Machine-learning estimates, not calculations

With ML-hybrid DFT (HSE06), we obtain for beryllium diffusing interstitially in zinc-blende CdTe (F-43m, #216) (doubly positive) a migration barrier of 0.72 eV.

Calculations on a pair made of carbon substituting for nitrogen and an iron interstitial defect in hexagonal BN with surrogate hybrid DFT (HSE06) yield a pairing energy for C_N (q = 0) + Fe_i (q = +1) -> (C_N-Fe_i) (q = +1) (positive if bound) of 2.27 eV.

With estimated hybrid DFT (HSE06), we obtain for a pair made of niobium substituting for hafnium and tungsten substituting for hafnium in m-HfO2 a pairing energy for neutral defects (positive if bound) of 0.05 eV.

With estimated hybrid DFT (HSE06), we obtain for a pair made of potassium substituting for gallium and a lithium interstitial defect in monoclinic Ga2O3 a pairing energy for K_Ga (q = +1) + Li_i (q = +1) -> (K_Ga-Li_i) (q = +2) (positive if bound) of 0.28 eV.

With ML-estimated hybrid DFT (HSE06), we obtain for a pair made of carbon substituting for germanium and a vacancy on the germanium sublattice in argutite (GeO2) (remark: shallow levels aren't counted) a (2-/3-) triple acceptor level below the conduction band of 1.99 eV.

Calculations on a pair made of iron substituting for gallium and iodine substituting for arsenic in ZB GaAs with ML-hybrid DFT (HSE06) yield a pairing energy for neutral defects (positive if bound) of 1.73 eV.

Calculations on arsenic diffusing interstitially in anatase TiO2 (I4_1/amd, #141) (singly positive) with ML-DFT (r2SCAN) yield a migration barrier of 1.26 eV.

With ML-hybrid DFT (HSE06), we obtain for a pair made of a hydrogen interstitial defect and a manganese interstitial defect in m-ZrO2 a pairing energy for EF at the CBM (positive if bound) of 0.07 eV.